Machine-learning estimates, not calculations

According to ML-estimated r2SCAN, diffusing As interstitials [0] in SiC (3C) has an activation energy for migration of 1.66 eV.
At the ML-predicted r2SCAN level, diffusing Pd interstitials, q = 0 in HfO2 (polar orthorhombic) shows an energy barrier for diffusion (excluding formation) of 1.12 eV.
At the ML-HSE06 level, Cl at an interstitial site paired with vanadium at an interstitial site in theta-alumina (remark: shallow levels aren't counted) shows a (3+/2+) triple donor level below the conduction band of 5.53 eV.
At the ML-predicted HSE06 level, a C atom at an interstitial site beside H at a Si site in silicon (remark: shallow levels aren't counted) shows a +1/0 level, VBM-referenced of 0.12 eV.
According to surrogate HSE06, a C atom occupying a Ga site next to an extra, interstitial O atom in wurtzite GaN in P63mc (remark: shallow levels aren't counted) has a +1/-1 level, VBM-referenced of 2.1 eV.